Within ML-r2SCAN, Ir3PtF4 (R-3) is found to have an estimated bandgap energy of 0.00 eV.

tetragonal Cs₂HfTlI₅F₂ (P4mm) was studied in ML-r2SCAN+rVV10, where its bulk elastic modulus equals 14.4 GPa.

Au(111)/TiC(110) was studied in ML-r2SCAN+rVV10 (remark: this method failed a lab check), where its W_sep equals 2.88 J/m^2.

Within ML-r2SCAN+rVV10 with HSE06 band edges, RuAl(110)/AlF₃(112̄0) is found to have a ΦBn of 2.05 eV.

a Mo₃Si contact to GaN(0001̄) was studied in ML-r2SCAN, where its specific interface energy γi equals 1.76 J/m^2.

The Va_S× defect in orthorhombic ZnSO₄ (Cmcm) (S-rich growth conditions) was studied in ML-r2SCAN, where its formation enthalpy equals 9.07 eV.

The Va_Be× defect in orthorhombic BeSnBi₂ (Pmmn) (Be-rich growth conditions) was studied in ML-r2SCAN+rVV10, where its formation enthalpy equals 0.35 eV.

Within ML-r2SCAN+rVV10, cubic Ga₄SnS₄ (Pa3̄) is found to have a conduction-band effective mass of 0.271 m_e.

Within ML-r2SCAN+rVV10, tetragonal La₁₄H₁₁C₁₁Se₇N₁₇ (P4̄) is found to have a Tr(κL)/3 of the isotopically pure material at 300 K (BTE, r2SCAN functional) of 1.99 W/m-K.

Within ML-HSE06 + spin-orbit coupling, AlAs0.875Sb0.125/Al0.25Ga0.75As0.375P0.625 on GaAs(110) (remark: this method failed a lab check) is found to have a CBO (second layer − the first layer) of 0.23 eV.

tetragonal Fe₈F (I4/mmm) was studied in ML-PBEsol, where its ρ(300 K) equals 19.7 uOhm cm.

Within ML-r2SCAN+rVV10, amorphous Ge14S39Se47 (remark: a learned potential made the glass) is found to have a Young's modulus E of 11.3 GPa.

tetragonal FrEuMo₂O₈ (P4/nnc) was studied in ML-HSE06, where its estimated bandgap energy equals 3.51 eV.

Within ML-r2SCAN, tetragonal ScMn₄B₄ (P4₂/n) is found to have an estimated bandgap energy of 0.00 eV.

The (100) surface of Sc3RuCl4 (I41/a) was studied in ML-r2SCAN+rVV10, where its work function equals 4.35 eV.

monoclinic ZnGeAsP (Cc) was studied in ML-GW (G0W0@r2SCAN), where its estimated bandgap energy equals 1.68 eV.

Within ML-r2SCAN, triclinic K₃Rb₃W₄N₁₀ (P1̄) is found to have a shear elastic modulus of 17.5 GPa.

monoclinic TlSn₂CO₅ (P2₁) was studied in ML-r2SCAN+rVV10 (remark: without LO-TO splitting), where its highest Γ-point phonon frequency equals 1541 1/cm.

P solute in Co at 600 K was studied in ML-r2SCAN, where its free energy change per solute atom on segregation from the bulk to grain boundaries equals -0.87 eV.

Within ML-r2SCAN+rVV10, orthorhombic BaPdPuSe₃ (Cmcm) is found to have an estimated bandgap energy of 0.00 eV.

Within ML-r2SCAN, hexagonal Hg₂GePtO₄ (P6₃/mmc) is found to have a shear elastic modulus of 33.7 GPa.

Within ML-r2SCAN, Ga and Ge on each other's sites in GeGa3 (P42/mnm) (charge: 0) is found to have an energy cost of swapping two nearby atoms of 0.35 eV.

melt-quenched amorphous La₃₄.₄Zr₄.₇O₆₀.₉ was studied in ML-r2SCAN+rVV10 (remark: a learned potential made the glass), where its dens. equals 6.14 g/cm³.

Within ML-PBEsol + spin-orbit coupling, monoclinic Sr₃Pd₂Bi₄ (C2/m) is found to have a ρ(300 K) of 98 uOhm cm.

Within ML-r2SCAN, monoclinic Br₂O₅ (001) (P2₁/c) is found to have a VBM depth below vacuum of 8.37 eV.

Within an ML model of the study of adsorption in HSE06 (starting from r2SCAN's structures), monoclinic Mg₂Pd₈Ag (130) (C2/m) is found to have an E_ads(O) from HSE06 of 1.02 eV.

Within ML-r2SCAN, the (112) surface of Ti10CoSb5 (I422) is found to have a surface energy of 1.49 J/m^2.

Within ML-HSE06 + spin-orbit coupling, the junction between CdTe and Cd₀.₆₈₇₅Mg₀.₃₁₂₅Se₀.₁₂₅Te₀.₈₇₅ on a (001) CdSe₀.₅Te₀.₅ substrate (remark: this method failed a lab check) is found to have a CBO (second layer − the first layer) of 0.14 eV.

monoclinic CrAs₂ (001) (C2/m) was studied in ML-r2SCAN, where its work function equals 5.03 eV.

Within ML-r2SCAN, the (110) surface of NaLi6La4In8O24 (Pmm2) is found to have a surface energy of 0.97 J/m^2.

Nb3V2Mo3 (I4/mcm) was studied in ML-PBEsol, where its bulk elastic modulus equals 221 GPa.

Within ML-r2SCAN, YPa3N6 (Ia-3) is found to have a total (electronic + ionic) dielectric constant of 34.5.